Output of a DFT surrogate for materials that may not exist:

ML-PBEsol+U predicts that tetragonal ZrVO4 (I4_1md) has an electronic permittivity of 7.3. ML-DFT (r2SCAN) predicts that Li2NbVS4 (P-6m2) has an electronic permittivity of 13. ML-DFT (r2SCAN) predicts that CuMg(SeO3)2 (P2) has an electronic permittivity of 3.7. ML-r2SCAN+U and HSE06 predicts that monoclinic VB2O4 (C2/c) has an electronic permittivity of 3.5. ML-hybrid DFT (HSE06) gives Na2MgAlF7 (Imma) an electronic permittivity of 1.9. ML-HSE06, on the structure from r2SCAN+rVV10 gives orthorhombic B2Pt2O7 (P2_12_12_1) an electronic permittivity in HSE06 of 5.8. ML-DFT (r2SCAN) predicts that cubic Na4(SO4)Te (P2_13) has an electronic permittivity by r2SCAN of 2.9. ML-DFT (r2SCAN) predicts that SnB4S7 (Pmn21) has an electronic permittivity of 7.0. ML-hybrid DFT (HSE06) predicts that orthorhombic Ca2BiO2(PO4) (Cmc2_1) has an electronic permittivity of 3.3. ML-DFT (r2SCAN) predicts that Zn2Be3Ge5N10 (Pc) has an electronic permittivity by r2SCAN of 5.1. ML-hybrid DFT (HSE06) gives rhombohedral GaRh3O6 (R-3) an electronic permittivity of 7.0. ML-HSE06, on the structure from r2SCAN gives Zn3(PO4)2·8H2O (C2/m) an electronic permittivity in HSE06 of 2.5. ML-hybrid DFT (HSE06) gives monoclinic Ca3Pr8Er4Hg6O27 (P2_1/c) an electronic permittivity of 4.2. ML-hybrid DFT (HSE06) predicts that triclinic La3Co3Ag9P6O28 (P-1) has an electronic permittivity of 3.6. ML-DFT (r2SCAN) gives monoclinic Sr2DyAl5P6 (P2_1/m) an electronic permittivity of 9. ML-r2SCAN and r2SCAN+rVV10 predicts that cubic LaInSe2 (Fd-3m) has an electronic permittivity of 9.